Calculated results with some random noise added

Zr on the Hf site adjacent to the Hf vacancy in ferroelectric orthorhombic HfO2 was studied in approximate HSE06 hybrid DFT (remark: Zr_Hf–v_Hf(0) has rearranged away from the named sites; the host may rearrange around Zr_Hf–v_Hf(0); the host may rearrange around Zr_Hf–v_Hf(-1); Zr_Hf–v_Hf can rearrange into a lower defect), where its acceptor ionization energy (0/-1) equals 1.29 eV.